Surrogate-model predictions for possibly hypothetical materials (not first-principles results).

ML-r2SCAN+rVV10 with HSE06 band edges run on Cr(110)/Hf-terminated orthorhombic perovskite-type SrHfO3(010) interface finished: electron Schottky barrier = 1.89 eV
ML-r2SCAN+rVV10 run on a-Si0.59La0.41O0.552N0.828 (remark: a learned potential made the glass) finished: density = 4.68 g/cm^3